Learned estimates of DFT results for real and hypothetical materials (not first-principles results)

BaAg2SiSeS3 (space group Cm) | ML-r2SCAN | mean electron effective mass 0.259 electron masses
Rb2KCeBr6 (space group Fm-3m) | ML-r2SCAN+U | mean electron effective mass 32 electron masses
Ba12Ti6V3Co2SnO33 (space group P-1) | ML-r2SCAN+U | mean electron effective mass 3.9 electron masses
zinc metatitanate (ZnTiO3) (space group Pnma) | ML-r2SCAN+U | mean electron effective mass 1.26 electron masses
Sr3ZnTiWO9 (space group P63mc) | ML-r2SCAN | mean electron effective mass 2.09 electron masses
Ti6H18Cl2N18O4Zn (space group P3) | ML-r2SCAN+rVV10 | mean electron effective mass 10.5 electron masses
LiRbUCl6 (space group P-31c) | ML-r2SCAN+U | mean electron effective mass 41 electron masses
ThSbN (space group C2/m) | ML-HSE06 with spin–orbit coupling | mean electron effective mass 0.32 electron masses
cubic perovskite cesium europium chloride | ML-r2SCAN+rVV10 | mean electron effective mass 0.42 electron masses
CdGaSbSe (space group Pca21) | ML-r2SCAN, without spin-orbit coupling, over all directions | mean electron effective mass 0.071 electron masses
NpTaO4 (space group P2/c) | ML-r2SCAN | mean electron effective mass 3.0 electron masses
Mg30BaVO32 (space group P4/mmm) | ML-r2SCAN+U | mean electron effective mass 0.37 electron masses